Compound; Symmetry; Case; Theory; Remark; Result
trigonal BeYAsS; P3m1, trigonal; -; ML-r2SCAN+rVV10; -; bulk modulus K 81 GPa
monoclinic V4Ag2O11; C2/m, monoclinic; N replacing O; ML-r2SCAN with HSE06 band edges; further charges may be stable; trap level E_t − E_v (+/0) 0.42 eV
non-crystalline SrO-ZrO2 (molar ratio 78:22); -; -; ML-r2SCAN with HSE06's shift; "a learned potential made the glass; this method failed a lab check"; predicted optical gap E_opt from Tauc extrapolation 4.44 eV
amorphous Al33Si29Ti29N9 oxide; -; -; ML-r2SCAN with HSE06's shift; "a learned potential made the glass; this method failed a lab check"; predicted optical gap E_opt from Tauc extrapolation 4.35 eV
tetragonal BiP2O6F; P42/mcm, tetragonal; -; ML-r2SCAN+rVV10; -; average electron effective mass 0.98 m_0
(10-17) rhombohedral Sc3Ag3YNaS8 surface; R-3m, rhombohedral; -; ML-DFT (r2SCAN); -; ionization energy 5.52 eV
monoclinic RbCON; P21/c, monoclinic; -; ML-DFT (r2SCAN); without LO-TO splitting; highest-frequency Γ mode without LO–TO splitting 2068 cm-1
ZnSeTeO6; P21212; -; ML-r2SCAN and r2SCAN+rVV10; -; ε_inf 3.98
(001) monoclinic Y6CSe3S2 surface; C2/m, monoclinic; -; ML-DFT (r2SCAN); -; surface energy 1.10 J/m^2
PbHf0.75Ti0.25O3/PbZr0.5Sn0.5O3 on SrSnO3(001); -; -; an ML model of a dielectric-dependent hybrid+SOC; this method failed a lab check; conduction-band offset (PbZr0.5Sn0.5O3 minus PbHf0.75Ti0.25O3) -0.01 eV
melt-quenched amorphous Si–Y–Ti–O–N (21.1 at.% Si, 12.5 at.% Y, 5.5 at.% Ti, 39 at.% O and 21.9 at.% N); -; -; ML-hybrid DFT (HSE06); a learned potential made the glass; predicted E_g including tail states 3.39 eV
tetragonal ordered Ba0.5Sr0.5O8; I41/a, tetragonal; -; ML-DFT (r2SCAN); without LO-TO splitting; highest-frequency Γ mode without LO–TO splitting 1520 cm-1
bilayer of BeI2; -; -; ML-r2SCAN+rVV10; this method failed a lab check; energy per unit area required to separate the layers 0.175 J/m^2
amorphous Si43La41Sc16 oxynitride with 30% N; -; -; an ML model of a learned potential; -; volumetric mass density 4.66 g/cm³
Cs2Gd2Bi2S; Cmmm; -; ML-hybrid DFT (HSE06); -; predicted band gap 0.19 eV
VCoSi on O-terminated diamond(001); -; -; ML-r2SCAN with HSE06 band edges; this method failed a lab check; n-SBH 3.21 eV